# Predictions of a model fitted to DFT (not simulated directly)

tetragonal Be$_{24}$C$_{9}$N$_{4}$ [I4/mmm, No. 139], at a temperature of 300 K | ML-r2SCAN meta-GGA | phonon thermal conductivity of the isotopically pure crystal 36 W m-1 K-1